Estimates for ideal, clean interfaces

Pnma Sb2Se3(100) on Pbam PbZrO3(100) by surrogate r²SCAN+rVV10 => work of separation 0.45 J/m²
P63/mmc Li3As(0001) on I4/mmm Bi2O2Se(101) by surrogate r²SCAN+rVV10 => work of separation 1.15 J/m²
Na(110) on a NiSi(210) (MnP type) substrate by surrogate r²SCAN+rVV10 (remark: this method has passed no lab check, and failed one on pairs that react) => work of separation 1.69 J/m²
F4̄3m YPtSb(110)/Fm3̄m NaI(100) by surrogate r²SCAN+rVV10 => work of separation 0.48 J/m²
Fd3̄m LuIr₂(100)/Fdd2 Sr₃As₄(110) by surrogate r²SCAN+rVV10 (remark: this method failed a lab check: work of separation) => work of separation 2.36 J/m²
Pmmn RuB₂(100)/R3̄m GaGeTe(0001) by surrogate r²SCAN+rVV10 (remark: this method failed a lab check: work of separation) => work of separation 0.66 J/m²
P6₃/mmc La(0001)/R3̄m CuAlO₂(112̄0) by surrogate r²SCAN+rVV10 (remark: this method failed a lab check: work of separation) => work of separation 1.61 J/m²
Pm3̄m BaZrO₃(100)/R3̄m NaRhO₂(101̄4) by surrogate r²SCAN+rVV10 => work of separation 2.34 J/m²
Rh(001) on a Pt-terminated PtCoO₂(0001) (delafossite type) substrate by surrogate r²SCAN+rVV10 (remark: this method has passed no lab check, and failed one on pairs that react) => work of separation 5.55 J/m²
Pm3̄m BaMoO₃(110)/P6₃/mcm Hf₅Ge₃(101̄0) by surrogate r²SCAN+rVV10 => work of separation 2.9 J/m²
P6̄m2 WN(0001)/I4₁/amd Sn(110) by surrogate r²SCAN+rVV10 => work of separation 3.41 J/m²
Fm3̄m Pt(100)/P4/mbm KAlF₄(001) by surrogate r²SCAN+rVV10 (remark: this method failed a lab check: work of separation) => work of separation 0.23 J/m²
P3̄m1 TiTe₂(0001)/P4₂/mnm ZnF₂(100) by surrogate r²SCAN+rVV10 (remark: this method failed a lab check: work of separation) => work of separation 0.3 J/m²
Fm3̄m Ag(110)/Fm3̄m CoSi₂(111) by surrogate r²SCAN+rVV10 => work of separation 2.03 J/m²
Pm3̄m YPd₃(100)/Pm3̄m YbHg(100) by surrogate r²SCAN+rVV10 => work of separation 3.21 J/m²
Im-3m Nb(110) on P6/mmm YB2(10-11) by surrogate r²SCAN+rVV10 => work of separation 3.54 J/m²